ML-r²SCAN predicts that Sc6TaCe2 (C2/m, no. 12) has an optical reflectivity R at 550 nm of 55.1 %.
ML-r²SCAN predicts that Rh4PdCu4Zn7Ge2 (P4/mmm, no. 123) has a density of states at the Fermi level of 0.312 per eV per atom.